Estimated by a model fitted to DFT

{"formula": "HfO2", "sg": "Pca21", "case": "interstitial In diffusion, polar orthorhombic, charge +1", "xc": "ML-HSE06", "migration barrier [eV]": 1.66}